A machine-learned model estimated all of the following values to approximate the stated functional; they are not calculations or measurements. Some random noise has been added.

For the association energy (> 0 is attractive) for neutral pair from neutral constituents of Cl_i–Li_i in zinc-blende boron arsenide, ML-estimated HSE06 yields 1.5 eV.
The pairing energy (neutral defects, energy cost of separating the pair) for a nearest-neighbor Br_O–Ag_i pair in alpha-quartz silicon(IV) oxide, according to ML-estimated HSE06, is about -0.57 eV.
If ML-estimated HSE06 is used for Pt on Mg's site next to interstitial Cr in MgO (Fm-3m), the resulting binding energy of the complex (neutral defects, positive = bound) is 4.3 eV.
This section concerns N_Se–Mo_i in zincblende zinc monoselenide (F-43m, cubic), whose binding energy E_b (neutral defects, energy cost of separating the pair) in ML-estimated HSE06 is about 3.3 eV.
ML-estimated HSE06 defect binding energy (pair and separate parts all uncharged, positive means bound) for bismuth at a site normally held by W directly beside substitutional nitrogen on the Se site in monolayer WSe2: about 1.13 eV.
For reference, the ML-estimated HSE06 binding energy (positive if they attract) (between neutral defects) for an Au-on-Sn substitution neighboring a vanadium-on-Sn substitution in α-SnO is 1.5 eV.
Checked the ML-estimated HSE06 binding energy E_b for neutral defects (energy released on pairing) for the Nb-Hf pair (Nbᵢ–Hf_Zn) in wurtzite ZnO and got about -0.77 eV.
Based on ML-estimated HSE06, the complex binding energy (positive means attraction) for neutral pair from neutral constituents for S on N's site next to interstitial Na in wurtzite GaN (P63mc) is estimated at about 0.9 eV.
ML-estimated HSE06 | As on Se's site next to Cl on Se's site in 2H-WSe2 (P63/mmc) | association energy (> 0 is attractive) for neutral pair from neutral constituents | about 1.70 eV
For Sc_{i}–P_{Ce} in ceria (CeO2), the binding energy for neutral pair from neutral constituents (> 0 is attractive) at the ML-estimated HSE06 level of theory is about 3.20 eV.
What does ML-estimated HSE06 give for the binding energy Eb for neutral defects (positive means attraction) of the Co-W pair (Co_i–W_In) in zinc-blende InP? about 1.2 eV.
In the ML-estimated HSE06 description of Te on N's site next to interstitial Ti in beta-Si3N4 (P63/m), the association energy (neutral pair from neutral constituents, positive = bound) is about -0.3 eV.
Density functional theory with ML-estimated HSE06 puts the pairing energy for neutral pair from neutral constituents (> 0 is attractive) for the bromine–sulfur complex (Br$_{O}$–S$_{O}$) in antiferrodistortive SrTiO$_3$ at 0.4 eV.
Going by ML-estimated HSE06, the binding energy of the complex for neutral defects (positive if bound) for Sb on Te's site next to interstitial vanadium in ZnTe (F-43m) should be about 1.9 eV.
